These notes report only estimates from a machine-learned model of what the named methods would give, not calculations or measurements. Some random noise has been added.

Estimated HSE06 predicts the overall binding energy for the N2B2V complex in Si (Fd-3m) (remark: all defects neutral) to be 6.5 eV.
System: the vanadium interstitial at the interface between CaAl2 and Si(001) (remark: an idealized interface); functional: estimated r2SCAN; dopant segregation energy (best interface site relative to the semiconductor interior, negative if the interface is preferred): -0.7 eV.
Estimated binding energy for a pair of adjacent defects in SiGe comprising the Zr-on-Ge substitution and substitutional Ta on the Ge site (remark: all defects neutral) (estimated HSE06): about 1.0 eV.
For an extra Co atom between lattice sites at the interface of CrGe on Si(111) (remark: an idealized interface), estimated r2SCAN gives the interfacial segregation energy as -1.9 eV.
For reference, the estimated HSE06 neutral complex binding energy for substitutional Al on the Si site and P occupying one O site on neighbouring sites in ZrSiO4 (I41/amd) is 1.6 eV.
As for Ir(001) on Ta3N5(011) (pseudobrookite structure) with 6.2e14 atoms/cm² of C trapped beneath the film (remark: not checked against measurements), the relaxed interfacial work of separation with estimated r2SCAN comes out at 1.45 J/m2.
Based on estimated r2SCAN, the relaxed work of separation (cost per unit area of detaching the film, with the impurity on the more favourable face) for the Pt(111)/InTaO4(-111) (wolframite structure) junction incorporating O at an areal density of 4.9 nm^-2 (remark: not checked against measurements) is estimated at 0.3 J/m2.
The defect-pair binding energy (all species neutral, positive for attraction) for Ga occupying one Si site as a nearest neighbour of one W atom in an interstitial position in Si (Fd-3m), according to estimated HSE06, is 1.81 eV.
The interfacial dopant segregation energy that estimated r2SCAN assigns to Ga on a host lattice site at the junction of PtSn4 and SiGe(110) (remark: an idealized interface) is about -0.80 eV.
Estimated HSE06 predicts the defect-pair binding energy for the 1NN complex of interstitial N with the S_O substitutional defect in cuprite Cu2O (remark: all defects neutral) to be 0.50 eV.
In this work, the neutral-pair binding energy (positive when the pair is more stable than its separate neutral parts) for the first-neighbour pair formed by one Ag atom in an interstitial position and Be substituting for Si in Si (Fd-3m) at the estimated HSE06 level is 1.8 eV.
At the estimated HSE06 level, the neutral-state binding energy for one Cr atom in place of a host Ge atom with a single Mn atom replacing Ge as its nearest neighbour in SiGe, ordered as zinc blende (the real alloy is random) is about 0.60 eV.
For the dopant segregation energy (positive if the dopant prefers the semiconductor interior to every interface site) for the amorphous Sc0.9Si0.1O1.55/Ge(001) heterointerface hosting B on a host lattice site (remark: an idealized interface; a learned potential made the glass), the estimated r2SCAN value is -1.5 eV.
For the segregation energy of Sn occupying one Si site at the interface of Si(110) with an overlayer of Cr3Si (remark: an idealized interface), estimated r2SCAN yields -0.2 eV.
Modelling substitutional Ca on the Si site as a nearest neighbour of an empty Si lattice site in SiGe (F-43m) (remark: all defects neutral) with estimated HSE06, one finds that the defect-pair binding energy is 2.95 eV.
Evaluating the relaxed work of separation for the RuAl(110)/Sr-ended SrHfO3(101) (orthorhombic perovskite structure) interface after the addition of 7.5e14 S atoms per square centimetre (remark: this method failed a lab check: a work of adhesion's change between two substrates) with estimated r2SCAN+rVV10 gives 0.5 J/m².
